Formula & Space group & Method & Result \\
\hline
MnAl₂AsO₈ & Cmmm & ML-r²SCAN+U & ε″ (interband, 0.75 eV) 3.67 \\
CaSn₃Se₄ & Cmmm & ML-r2SCAN & largest intraband plasma frequency 0.97 eV \\